ML estimates (not first-principles results):

ML-r2SCAN+rVV10 predicts that Hg9(AsIr4)4 (Pm) has a shear modulus of 44.6 GPa. ML-r2SCAN predicts that Nb₄Mo₉C₁₄ (P6₃/m) has a shear modulus of 225 GPa. ML-r2SCAN+rVV10 predicts that Hf₂VW (Fm3̄m) has a shear modulus of 52 GPa. ML-r2SCAN gives AlSi5B23 (P1) a shear modulus of 138 GPa. ML-r2SCAN predicts that Ta₅Mn₄Ru (P4/mmm) has a shear modulus of 125 GPa. ML-r2SCAN gives NaMg₄P₃ (Cmcm) a shear modulus of 27.3 GPa. ML-PBEsol predicts that Ti₂Si (P4₂/mnm) has a shear modulus of 93 GPa. ML-r2SCAN gives BaLa₁₅Cu₆NiGe₄ (I4/mcm) a shear modulus of 16.6 GPa. ML-r2SCAN predicts that Y₃AlCu₃Ni₂Sn₆ (I4̄m2) has a shear modulus of 41.1 GPa. ML-r2SCAN+rVV10 gives Ti₂SbS (Pnma) a shear modulus of 63 GPa. ML-r2SCAN gives Sr2PdZn3 (Pmm2) a shear modulus of 16.8 GPa. ML-r2SCAN gives MgRh2Al2 (P4/mbm) a shear modulus of 64 GPa. ML-r2SCAN predicts that ordered Mg₀.₅Zn₀.₅Zr₃ (P4/mmm) has a shear modulus of 42.8 GPa. ML-r2SCAN predicts that Sc₃₀TiAg₂₇Ir (I4̄m2) has a shear modulus of 32.0 GPa. ML-r2SCAN+rVV10 gives Ca₉In₄Sb₄P₆ (P2₁/c) a shear modulus of 29.9 GPa. ML-r2SCAN+U+rVV10 gives CoAuF6 (P-1) a shear modulus of 18.9 GPa. ML-r2SCAN gives Sn₂GeAs₄ (P3m1) a shear modulus of 21.8 GPa. ML-r2SCAN+rVV10 gives Hf₂Co₂SnGe (P4̄m2) a shear modulus of 79 GPa. ML-r2SCAN+rVV10 gives Zr₁₅N₁₆ (P1̄) a shear modulus of 163 GPa. ML-r2SCAN+rVV10 gives Y₂Br₂NCl (I4̄) a shear modulus of 24.7 GPa. ML-r2SCAN predicts that HAg3Ir2O6 (C2/m) has a shear modulus of 29.9 GPa. ML-r2SCAN+U predicts that CuFeO₃ (R3̄) has a shear modulus of 90 GPa. ML-r2SCAN+U gives Ba2B2O5 (P63) a shear modulus of 21.2 GPa. ML-r2SCAN predicts that V₂₇Se₅₀ (P1) has a shear modulus of 30.5 GPa.